Machine-learning estimates, not calculations

ML-predicted HSE06 gives the nearest-neighbour configuration of the K_i defect and the B_La substitutional defect in hexagonal La2O3 a binding energy of the pair in charge state -1 of 1.05 eV.
ML-HSE06 predicts that a complex of I at a site normally held by Si and O occupying one Si site at nearest-neighbour separation in 4H-SiC has a binding energy for I_Si(0) + O_Si(0) → I_Si–O_Si(0) of 1.56 eV.
surrogate HSE06 gives Fe at a Zr site paired with Ti on the Hf site in HfZrO4 (Pc) (an ordered alloy) a binding energy (attraction positive) for Fe_Zr(+1) + Ti_Hf(0) → Fe_Zr–Ti_Hf(+1) of 0.14 eV.
ML-predicted HSE06 predicts that the nearest-neighbour configuration of one C atom in an interstitial position and a single Fe interstitial in α-SnO (P4/nmm) has a complex binding energy, C_i(0) + Fe_i(+2) → C_i–Fe_i(+2) of 0.95 eV.